At the ML-r2SCAN meta-GGA level, a (010)-oriented surface of BiPbRb (space group #62) (from the bulk band edges) shows an ionization energy of 3.46 eV.

According to ML-HSE06 hybrid DFT, a (211)-oriented surface of SrTiO3 (strontium titanium trioxide) (space group #221) (from the bulk band edges) has an ionization energy of 7.12 eV.